a-ZrO₂–NiTc interface by ML-r2SCAN meta-GGA (remark: a learned potential made the glass; this method failed a lab check) => Φ_m,eff 4.33 eV
Ag₂BaSe₂ (100) (Pnma), from the bulk band edges by ML-HSE06 hybrid DFT => ionization energy 4.37 eV
ordered Mg₀.₇₅Hg₀.₂₅O (Cmmm), Al_Mg center by ML-r2SCAN with HSE06 band edges (remark: further charges may be stable) => donor level (1+/0) above E_v 2.11 eV
ordered Mg₀.₅Zn₄.₅Rh (I4₁/amd) by ML-r2SCAN meta-GGA => E_f -0.27 eV/atom